* In3 Ni1 Sc17 Si6 in Cmmm: ML-r2SCAN shear modulus 55 GPa
* Mn2 Ta1 in Fmmm: ML-r2SCAN shear modulus 100 GPa
* Bi1 Ca1 O5 Ta1 in P$\bar{1}$: ML-r2SCAN shear modulus 34.7 GPa
* Ag2 Ba1 Mg2 Sn2 in R$\bar{3}$m: ML-r2SCAN shear modulus 26.9 GPa